These notes report only estimates from a machine-learned model of what the named methods would give, not calculations or measurements. Some random noise has been added.

For the relaxed work of adhesion for FeB-type TiB(101) covered first with N at a coverage of 0.17 ML and then with Cr(110) (remark: this method has passed no lab check, and failed one on pairs that react), the ML-estimated r2SCAN+rVV10 value is 3.5 J/m².
The short answer is that the ML-estimated r2SCAN film-substrate work of separation (including relaxation, with the impurity remaining on the surface where it is more stable) for Au(111) deposited over an amount of Ti equivalent to 0.80 ML on NaF(001) (rock salt structure) (remark: not checked against measurements) is 0.9 J/m2.
Question: For an interface holding O at a dose of 1.2e15 cm^-2 between Mo(110) and CrB-type NbB(010) (remark: this method has passed no lab check, and failed one on pairs that react), what is the relaxed work of separation in ML-estimated r2SCAN+rVV10? Answer: about 3.67 J/m2.
Estimated relaxed separation energy per unit area for NiAl(110) on Ni2Si(210) (Co2Si structure) with a sheet density of 9.7e14 F atoms per cm² trapped beneath the film (remark: not checked against measurements) (ML-estimated r2SCAN): 0.2 J/m².
